{"compound": "amorphous Al71Si29 oxynitride with 5% N", "method": "ML-r2SCAN+rVV10", "remark": "a learned potential made the glass", "formation energy per atom (E_form) [eV atom⁻¹]": -3.01}
{"compound": "melt-quenched amorphous Al₁₈Si₃₀Ta₅₂", "method": "ML-r2SCAN", "remark": "a learned potential made the glass", "formation energy per atom (E_form) [eV atom⁻¹]": -0.24}
{"compound": "glassy La₀.₆₈Si₀.₁₉Hf₀.₁₃O₁.₆₆", "method": "ML-r2SCAN+rVV10", "remark": "a learned potential made the glass", "formation energy per atom (E_form) [eV atom⁻¹]": -3.64}
{"compound": "glassy B₃₂Fe₄₃P₂₅", "method": "ML-r2SCAN", "remark": "a learned potential made the glass", "formation energy per atom (E_form) [eV atom⁻¹]": -0.01}
{"compound": "glassy Hf₀.₅₇Si₀.₃₃Al₀.₁O₁.₉₅", "method": "ML-r2SCAN+rVV10", "remark": "a learned potential made the glass", "formation energy per atom (E_form) [eV atom⁻¹]": -3.39}
{"compound": "glassy Y₀.₄₉Zr₀.₂₆Hf₀.₂₁Si₀.₀₄O₁.₇₅₅", "method": "ML-r2SCAN+rVV10", "remark": "a learned potential made the glass", "formation energy per atom (E_form) [eV atom⁻¹]": -3.76}
{"compound": "glassy Ge₇Sb₁₀Si₁₃Te₇₀", "method": "ML-r2SCAN+rVV10", "remark": "a learned potential made the glass", "formation energy per atom (E_form) [eV atom⁻¹]": 0.04}
{"compound": "amorphous Ge39Zn37Al24 oxide", "method": "ML-r2SCAN+rVV10", "remark": "a learned potential made the glass", "formation energy per atom (E_form) [eV atom⁻¹]": -2.05}